Estimates from a network trained on simulations for known or invented materials (not first-principles results).

Q: What does ML-r2SCAN+rVV10 with HSE06 band edges give for scheelite-type calcium tungstate (001)/tetragonal RuIn3(100)?
A: The CBO (CaWO4 − RuIn3) is 0.7 eV.

Task: estimate the ML-DFT (r2SCAN) result for CuFe3Y2 (R-3m, #166).
Answer: density 6.7 g/cm^3